ML-r2SCAN gives BiO8ScTa2 in P-1 (remark: without LO-TO splitting) a highest optical phonon frequency at Γ of 857 1/cm.
ML-r²SCAN with hybrid band edges predicts that the amorphous Al0.6Zr0.4O1.03N0.44/1L-MoS2 insulator-semiconductor interface (remark: a learned potential made the glass; this method failed a lab check) has a conduction band offset (CBO, barrier for electrons) of 1.75 eV.
ML-r²SCAN+rVV10 predicts that a-Si0.359C0.641:H (22 at.% H, 2.221 g/cm3) (remark: a learned potential made the glass) has a Young's modulus of elasticity of 165 GPa.
ML-r²SCAN+U predicts that CoO8SnTa2 in Immm has an electron effective mass m* of 1.24 mₑ.
ML-r²SCAN+rVV10 with HSE06 band edges gives monolayer PbI2 on Mo(110) (remark: this method failed a lab check) an Ec − EF at the interface of 1.05 eV.
ML-r²SCAN+rVV10 and HSE06 predicts that AuK3Se2 in R-3c has a static k value of 5.89.
ML-r2SCAN gives a Sb3Si4(611) slab in I-43d a surface energy γ of 0.45 J m⁻².
ML-r2SCAN predicts that amorphous Pd–Ti–Ca alloy (53 at.% Pd, 38 at.% Ti and 9 at.% Ca) (remark: a learned potential made the glass; the modulus is about 15% above a fully relaxed glass's) has a Young's modulus of elasticity of 77 GPa.